compound & functional & remark & result \\
\hline
trigonal titanium disulfide (0001)/tetragonal thallium indium disulfide (110) interface & ML-r2SCAN+rVV10 with HSE06 band edges & - & ΔEv (TiS₂ relative to TlInS₂) -0.32 eV \\
hexagonal YCuO₂(10-10)/tetragonal hafnium silicate (100) interface & ML-r2SCAN+rVV10 with HSE06 band edges & - & ΔEv (YCuO₂ relative to HfSiO₄) 2.48 eV \\
tetragonal zirconia(101)/orthorhombic La₂TiO₅(001) interface & ML-r2SCAN+rVV10 with HSE06 band edges & - & ΔEv (ZrO₂ relative to La₂TiO₅) -0.23 eV \\
P42/mnm TiO2(110) on I-42d CuGaSe2(110) & ML-r2SCAN+rVV10 with HSE06 band edges & - & ΔEv (TiO₂ relative to CuGaSe₂) -2.54 eV \\
tetragonal zinc tin arsenide (100)/rhombohedral magnesium titanate (0001) interface, coincidence cell 2 & ML-r2SCAN+rVV10 with HSE06 band edges & - & ΔEv (ZnSnAs₂ relative to MgTiO₃) 3.39 eV \\
tetragonal Ba₂HfS₄(110)/monoclinic alumina(100) interface, coincidence cell 2 & ML-r2SCAN+rVV10 with HSE06 band edges & - & ΔEv (Ba₂HfS₄ relative to Al₂O₃) 1.68 eV \\
tetragonal copper cadmium tin sulfide (001)/tetragonal lanthanum fluorosulfide (001) interface & ML-r2SCAN+rVV10 with HSE06 band edges & - & ΔEv (Cu₂CdSnS₄ relative to LaSF) 1.51 eV \\
cubic scandium nitride (100)/hexagonal cadmium sulfide (11-20) interface & ML-r2SCAN+rVV10 with HSE06 band edges & - & ΔEv (ScN relative to CdS) 1.04 eV \\
cubic HfPdSn(110)/monoclinic zirconia(110) interface & ML-r2SCAN+rVV10 with HSE06 band edges & - & ΔEv (HfPdSn relative to ZrO₂) 3.92 eV \\
orthorhombic Cu₂MgSiS₄(010)/hexagonal zinc oxide (11-20) interface & ML-r2SCAN+rVV10 with HSE06 band edges & - & ΔEv (Cu₂MgSiS₄ relative to ZnO) 1.30 eV \\
cubic strontium oxide (100)/trigonal GST(0001) interface & ML-r2SCAN+rVV10 with HSE06 band edges & - & ΔEv (SrO relative to Ge₂Sb₂Te₅) -0.76 eV \\
P63/mmc K3Sb(10-10) on F-43m SiC(110) & ML-r2SCAN+rVV10 with HSE06 band edges & - & ΔEv (K₃Sb relative to SiC) 1.22 eV \\
cubic lead telluride (111)/cubic silicon(110) interface & ML-r2SCAN+rVV10 with HSE06 band edges & - & ΔEv (PbTe relative to Si) -0.02 eV \\
cubic rubidium calcium fluoride (100)/rhombohedral bismuth telluride (0001) interface & ML-r2SCAN+rVV10 with HSE06 band edges & - & ΔEv (RbCaF₃ relative to Bi₂Te₃) -3.23 eV \\
cubic zinc gallate (100)/hexagonal molybdenum ditelluride (0001) interface, coincidence cell 2 & ML-r2SCAN+rVV10 with HSE06 band edges & - & ΔEv (ZnGa₂O₄ relative to MoTe₂) -3.35 eV \\
rhombohedral molybdenum disulfide (0001)/cubic mercuric fluoride (111) interface & ML-r2SCAN+rVV10 with HSE06 band edges & - & ΔEv (MoS₂ relative to HgF₂) 2.20 eV \\
orthorhombic barium iodide (100)/cubic barium stannate (100) interface & ML-r2SCAN+rVV10 with HSE06 band edges & - & ΔEv (BaI₂ relative to BaSnO₃) 1.50 eV \\
cubic magnesium sulfide (100)/orthorhombic Te₂SO₇(010) interface & ML-r2SCAN+rVV10 with HSE06 band edges & - & ΔEv (MgS relative to Te₂SO₇) 3.73 eV \\
P63/mmc SrCuAs(10-10) on P42/ncm AuBr(001) & ML-r2SCAN+rVV10 with HSE06 band edges & - & ΔEv (SrCuAs relative to AuBr) 1.86 eV \\
trigonal magnesium iodide (0001)/tetragonal hafnium oxide (001) interface, coincidence cell 2 & ML-r2SCAN+rVV10 with HSE06 band edges & - & ΔEv (MgI₂ relative to HfO₂) 2.21 eV \\
rhombohedral calcium cyanamide (01-12)/cubic indium phosphide (110) interface & ML-r2SCAN+rVV10 with HSE06 band edges & - & ΔEv (CaCN₂ relative to InP) -1.32 eV \\
cubic calcium oxide (100)/tetragonal Na₂HgO₂(110) interface & ML-r2SCAN+rVV10 with HSE06 band edges & - & ΔEv (CaO relative to Na₂HgO₂) 0.58 eV \\
cubic Sr₃BiN(110)/trigonal titanium disulfide (0001) interface & ML-r2SCAN+rVV10 with HSE06 band edges & - & ΔEv (Sr₃BiN relative to TiS₂) 0.43 eV \\
tetragonal InGaSb₂(100) [zincblende (110)]/orthorhombic SrGd₂O₄(001) interface, coincidence cell 2 & ML-r2SCAN+rVV10 with HSE06 band edges & 4f levels left out & ΔEv (InGaSb₂ relative to SrGd₂O₄) 2.76 eV \\